Machine-learning estimates, not calculations

formula, method, work per unit area to separate the interface into two free surfaces [J/m^2]
orthorhombic YGe(001) on a cubic ThN(111) substrate, estimated r²SCAN+rVV10, 1.87